Neural-network predictions for real and hypothetical materials:

NaLi2SmAs2 [P-3m1, no. 164]
functional: ML-DFT-HSE06
remark: 4f levels left out
estimated band gap: 0.8 eV

amorphous Ti53Al47 oxide
functional: ML-r²SCAN+rVV10
remark: a learned potential made the glass
density: 3.6 g/cm³

InBO3 [R-3c], neutral O vacancy, O-rich
functional: ML-DFT-r2SCAN
formation energy: 5.9 eV

ScNiC [Pnma, no. 62]
functional: ML-r²SCAN+rVV10
estimated band gap: 0.0 eV